Output of a DFT surrogate for possibly hypothetical materials.

BeNa2O2 (P2_1/c) by ML-r2SCAN shifted to the HSE06 gap → optical anisotropy Δn (589 nm) 0.019
C20H40N4P2 (P-1) by ML-r2SCAN+rVV10 shifted to the HSE06 gap → optical anisotropy Δn (589 nm) 0.21
AcO6ScW (P-31c) by ML-r2SCAN shifted to the HSE06 gap → optical anisotropy Δn (589 nm) 0.04
GeO6TiZn2 (P-4) by ML-r2SCAN shifted to the HSE06 gap → optical anisotropy Δn (589 nm) 0.05